Surrogate-model predictions (not calculations).

When Sr2BeO3 (space group Pnma) is calculated with ML-r2SCAN, the static εr is 13.

We ran ML-RPBE on the (11-20) Ca5Ag3 surface (space group P6_3/mcm) and found that its RPBE adsorption energy of N is -1.0 eV.

We ran ML-r2SCAN+rVV10 with HSE06 band edges on a film of tetragonal NbPd3 (112) on cubic ZrO2 (111) (remark: this method failed a lab check) and found that its Ec − EF at the interface is 1.3 eV.

When amorphous SiO2/HfO2 with an oxide layer of 75% Ba and 25% In is calculated with ML-r2SCAN (remark: a learned potential made the glass; this method failed a lab check; the HfO2 is largely crystalline), the threshold voltage shift is -1.15 V.

When Ba2Ta10Ga6Sn2Au15 (space group R-3m) is calculated with ML-r2SCAN, the formation energy is -0.3 eV/atom.

We ran ML-r2SCAN on a learned potential's paths on migration of the Ba vacancy in BaY2O4 (space group Pnma) (ion charge: 2, path: the easiest) and found that its migration energy barrier is 0.7 eV.

When the (1 0 0) Ag2CuNbTe4 surface (space group P-42m) (from the bulk band edges) is calculated with ML-r2SCAN+rVV10, the ionization potential is 4.3 eV.

When a Sb antisite on the Ga site in GaB2Sb3 (space group Cc) (Δμ at the growth limit of lowest defect ΔHf) is calculated with ML-r2SCAN+rVV10 with HSE06 band edges (remark: further charges may be stable), the formation energy with the Fermi level at midgap is 2.4 eV.

When Sc4As2S3 (space group I4/mmm) is calculated with ML-r2SCAN+rVV10, the predicted energy band gap is 0.0 eV.

When N on Te's site in AgAsTeO6 (space group P-31c) is calculated with ML-r2SCAN with HSE06 band edges (remark: further charges may be stable), the charge-state transition level (−/0) referenced to the VBM is 0.9 eV.

We ran ML-r2SCAN on Fr2KHoF6 (space group P2_1/c) (remark: without LO-TO splitting) and found that its ω_max(Γ) is 469 1/cm.

We ran an ML model of a dielectric-dependent hybrid+SOC on the junction between La0.5Y0.5Al0.75In0.25O3 and LaY0.5Al0.5O3 grown on Sr0.5Pb0.5ZrO3(001) (remark: this method failed a lab check) and found that its Ev(first layer) - Ev(second layer) is -0.1 eV.